Rough figures, taken from calculations and perturbed at random

{"compound": "Si", "system": "Te–Ge complex (Te_Si–Ge_Si)", "method": "approximate HSE06 hybrid DFT", "pairing energy ((Ge_Si-Te_Si)[0] formed from Ge_Si[0] + Te_Si[0], > 0 is attractive) [eV]": -0.23}